Surrogate-model predictions

F on C's site next to interstitial Co in 3C-SiC was studied in ML-predicted HSE06, where its binding energy (positive if they attract) (F_C(+2) + Co_i(+1) → F_C–Co_i(+3)) equals -0.48 eV.

Within estimated HSE06, an interstitial Cr atom adjacent to Hf at a site normally held by La in hexagonal La2O3 (P-3m1) is found to have a binding energy associated with Hf_La(+1) + Cr_i(+2) → Hf_La–Cr_i(+3) of 0.39 eV.

Within ML-estimated HSE06, substitutional Sb on the Si sublattice paired with substitutional Ta on the Si sublattice in diamond cubic Si (Fd-3m) is found to have a binding energy (positive if they attract) (Fermi level at the conduction band's bottom) of 0.39 eV.

Bi(i)^+3 in InGaZnO4 (ordered crystalline) was studied in estimated r2SCAN, where its energy barrier for diffusion (excluding formation) equals 1.58 eV.

A complex of Te in place of one O atom and interstitial Na in β-Ga2O3 was studied in estimated HSE06, where its stabilization energy of the pair in Te_O(+2) + Na_i(+1) → Te_O–Na_i(+3) equals -0.37 eV.

Within surrogate HSE06, the Se monovacancy paired with W on the Zn sublattice at nearest-neighbour distance in zinc-blende ZnSe (remark: shallow levels aren't counted) is found to have a +4/+3 ionization level above the VBM of 0.12 eV.

Within surrogate r2SCAN, Ti on interstitial sites [0] in HfSiO4 (zircon-type) is found to have a migration energy of 0.74 eV.

Ge on Zn's site next to P on Zn's site in wurtzite ZnO (P63mc) was studied in ML-estimated HSE06, where its pair binding energy at total charge +3 equals -0.5 eV.

Substitutional Ta on the Al sublattice paired with an extra, interstitial Li atom in wurtzite AlN was studied in ML-HSE06, where its binding energy (positive if they attract) (Ta_Al(0) + Li_i(+1) → Ta_Al–Li_i(+1)) equals 0.52 eV.

Within estimated HSE06, C occupying one O site as a nearest neighbour of a single Ga atom replacing Be in bromellite (BeO) (remark: shallow levels aren't counted) is found to have a +1/0 thermodynamic level (from VBM) of 2.95 eV.

The B_Zr substitutional defect directly beside substitutional Mg on the Zr site in monoclinic ZrO2 (P21/c) was studied in estimated HSE06, where its binding energy associated with B_Zr(+1) + Mg_Zr(0) → B_Zr–Mg_Zr(+1) equals 1.43 eV.

The 1NN complex of Ti on the Hf sublattice with the H interstitial in monoclinic HfO2 was studied in ML-predicted HSE06, where its binding energy for Ti_Hf(-2) + H_i(-1) → Ti_Hf–H_i(-3) equals -0.36 eV.

A K atom occupying an In site next to Sn at an In site in CuAu-I ordered InGaAs2 (an ordered alloy) was studied in ML-estimated HSE06, where its binding energy associated with K_In(-2) + Sn_In(+1) → K_In–Sn_In(-1) equals 0.56 eV.

The Ti-on-Al substitution next to interstitial C in corundum (Al2O3) was studied in ML-HSE06, where its binding energy (positive if they attract) (Ti_Al(+1) + C_i(0) → Ti_Al–C_i(+1)) equals 1.05 eV.

Within estimated HSE06, a complex of Sc in place of one Mg atom and a Zr_Mg substitution in rock-salt MgO (remark: shallow levels aren't counted) is found to have a thermodynamic charge transition level (+3/+2) from the valence band of 4.22 eV.

Within surrogate r2SCAN, Ru migration by the interstitial mechanism in TiO2 (I41/amd) (anatase, charge +3) is found to have a migration barrier of 1.36 eV.

Within surrogate HSE06, Al on Ge's site next to interstitial F in rutile GeO2 is found to have a binding energy (positive if they attract) (between neutral defects) of 1.2 eV.

Substitutional Mg on the Hf site and P occupying one O site side by side in Hf0.5Zr0.5O2 in hafnia's polar orthorhombic form, with Hf and Zr in alternate (001) planes was studied in surrogate HSE06, where its pair binding energy (Mg_Hf(-2) + P_O(+3) → Mg_Hf–P_O(+1)) equals 2.26 eV.

The Mn-on-Ga substitution in the first coordination shell of a single Ni interstitial in wurtzite GaN was studied in ML-HSE06, where its binding energy of the 0 complex equals 1.29 eV.

Interstitial Na beside the O vacancy in α-quartz SiO2 (P3221) was studied in ML-HSE06 (remark: shallow levels aren't counted), where its transition level above valence band (0/-1) equals 6.55 eV.

Within ML-estimated HSE06, a complex of substitutional Si on the As sublattice and Ti on the B site in c-BAs is found to have a binding energy (attraction positive) for Si_As(-1) + Ti_B(+1) → Si_As–Ti_B(0) of 0.69 eV.

Ta on Si's site next to interstitial H in β-Si3N4 was studied in surrogate HSE06, where its association energy for Ta_Si(+1) + H_i(-1) → Ta_Si–H_i(0) equals 1.92 eV.

Interstitially diffusing Co [-1] in CdTe (zinc-blende) was studied in ML-estimated r2SCAN, where its migration enthalpy equals 0.62 eV.

Ti on B's site next to a vacancy of B in c-BN was studied in surrogate HSE06 (remark: shallow levels aren't counted), where its transition level above valence band (+1/0) equals 0.82 eV.

Within surrogate HSE06, a nearest-neighbor pair of substitutional W on the In sublattice and Ga at an O site in bixbyite In2O3 (Ia-3) is found to have a stabilization energy of the pair in Ga_O(-1) + W_In(+3) + e⁻ → Ga_O–W_In(+1) of 2.38 eV.

Within estimated HSE06, a nearest-neighbor pair of Si on the Y site and substitutional P on the Y sublattice in cubic Y2O3 (Ia-3) is found to have a binding energy with pair and constituents neutral of 1.44 eV.

A nearest-neighbor pair of an extra, interstitial carbon atom and rhenium at a zinc site in zinc-blende ZnS was studied in ML-predicted HSE06 (remark: shallow levels aren't counted), where its +1/0 charge-state transition energy above the VBM equals 1.77 eV.

Substitutional Si on the Ga sublattice beside Se replacing a P atom in zinc-blende GaP was studied in surrogate HSE06 (remark: shallow levels aren't counted), where its transition level above valence band (+2/0) equals 2.01 eV.

Mn migration by the interstitial mechanism in Sc2O3 (Ia-3) (bixbyite, charge +4) was studied in estimated HSE06, where its hopping barrier for long-range diffusion equals 2 eV.

Within surrogate HSE06, O at a site normally held by P as a nearest neighbour of C at a site normally held by In in zinc-blende InP is found to have a binding energy (positive if they attract) (between neutral defects) of 1.63 eV.